CuO4PbZn (space group Imma, #74)
functional: ML-r2SCAN meta-GGA
magnon bandwidth: 32 meV

lithium niobate (LiNbO3) (space group R3m, #160)
functional: ML-r2SCAN meta-GGA
Ranganathan–Ostoja-Starzewski anisotropy index: 2.10